ML-r2SCAN+rVV10 predicts that Ge26Zr8Te59Se7 glass (remark: a learned potential made the glass) has a formation energy of -0.09 eV/atom.

ML-r2SCAN+rVV10 gives 70.8TiO2-25TeO2-4.2Nb2O5 glass (mol%) (remark: a learned potential made the glass) a formation energy of -2.72 eV/atom.

ML-r2SCAN+rVV10 predicts that 50.3SiO2-42.8ZrO2-7Ta2O5 glass (mol%) (remark: a learned potential made the glass) has a formation energy of -3.21 eV/atom.

ML-r2SCAN+rVV10 gives Hf38In4Se58 glass (remark: a learned potential made the glass) a formation energy of -1.36 eV/atom.

ML-r2SCAN+rVV10 gives amorphous H54C13B16Mo17 at 2.820 g/cm³ (remark: a learned potential made the glass) a formation energy of 0.26 eV/atom.

ML-r²SCAN gives Ti33Al67 glass (remark: a learned potential made the glass) a formation energy of -0.22 eV/atom.

ML-r2SCAN+rVV10 gives 83TeO2-6.4Nb2O5-10.6HfO2 glass (mol%) (remark: a learned potential made the glass) a formation energy of -1.58 eV/atom.

ML-r2SCAN+rVV10 gives As51La21Se28 glass (remark: a learned potential made the glass) a formation energy of -0.77 eV/atom.

ML-r2SCAN+rVV10 predicts that amorphous Mo78N16Zn6 oxide (remark: a learned potential made the glass) has a formation energy of -2.12 eV/atom.

ML-r2SCAN+rVV10 gives 45.9Al2O3-34.2La2O3-19.8HfO2 glass (mol%) (remark: a learned potential made the glass) a formation energy of -3.52 eV/atom.

ML-r2SCAN+rVV10 gives Si66O23C11 glass (mass density 2.894 g cm⁻³) (remark: a learned potential made the glass) a formation energy of -0.52 eV/atom.

ML-r2SCAN+rVV10 predicts that amorphous Si85Na15 oxide (remark: a learned potential made the glass) has a formation energy of -2.92 eV/atom.

ML-r2SCAN+rVV10 predicts that 66.1Al2O3-26.1HfO2-7.8La2O3 glass (mol%) (remark: a learned potential made the glass) has a formation energy of -3.37 eV/atom.

ML-r2SCAN+rVV10 gives amorphous Bi73Ba17La10 oxide (remark: a learned potential made the glass) a formation energy of -1.76 eV/atom.

ML-r²SCAN gives Ir43B25Zr26Ta6 glass (remark: a learned potential made the glass) a formation energy of -0.60 eV/atom.

ML-r²SCAN predicts that Co70Hf12P18 glass (remark: a learned potential made the glass) has a formation energy of -0.25 eV/atom.